Approximate values from a learned model (not simulated directly):

crystal & symmetry & system & theory & remark & result \\
\hline
PrZn2N2 & P-3m1 & neutral N vacancy, N-rich & ML-r²SCAN & - & formation energy 1.58 eV \\
amorphous 68.6SiO2·14.3Y2O3·17.1HfO2 & - & - & ML-r2SCAN+rVV10 & a learned potential made the glass & Young's modulus 86 GPa \\
Mg6CuAg4Pd2F22 & P3m1 & - & ML-HSE & - & electronic permittivity 2.52 \\
orthorhombic CaScAsBr2 & Cmcm & - & ML-HSE & - & predicted band gap 1.06 eV \\
monoclinic CdSn7Nb8O28 & C2 & - & ML-HSE & - & electronic permittivity 5.09 \\
amorphous Ga0.58Zr0.42O1.12N0.393 & - & - & ML-r2SCAN+rVV10 & a learned potential made the glass & density 5.37 g/cm³ \\
Nd5AgTe4 & I4/m & (310) surface & ML-r²SCAN & - & work function 3.13 eV \\
cubic In3AlAs4 & P-43m & hydrogen interstitial, in the growth limit that most favours this defect & ML-r2SCAN+rVV10 with HSE06 band edges & further charges may be stable & formation energy with Fermi level in mid gap 1.75 eV \\
orthorhombic MgCdGeO4 & Imma & - & ML-DD-RSH-CAM with spin-orbit coupling & - & predicted band gap 4.88 eV \\
amorphous Si0.64Ti0.36O1.085N0.61 & - & - & ML-r²SCAN & a learned potential made the glass & formation energy -2.20 eV/atom \\
monoclinic Nd2Ni12As7 & P2 & - & ML-r²SCAN & 4f levels left out & predicted band gap 0.00 eV \\
orthorhombic PrTiN2 & Pmmn & - & ML-r²SCAN & - & bulk modulus 178 GPa \\